| formula | symmetry | system | theory | ΔE_N (RPBE) [eV] |
|---|---|---|---|---|
| rhombohedral Te₄ThGe₃ | R3, No. 146 | (10-17)-oriented surface | ML-RPBE | 0.36 |